{"compound": "YSe (100) on a Zr₃Ge (110) substrate", "method": "ML-r2SCAN+rVV10", "remark": "this method failed a lab check", "work of separation [J/m²]": 1.87}
{"compound": "amorphous Ge43As14Se43", "method": "ML-r2SCAN+rVV10", "remark": "a learned potential made the glass", "formation energy [eV/atom]": -0.08}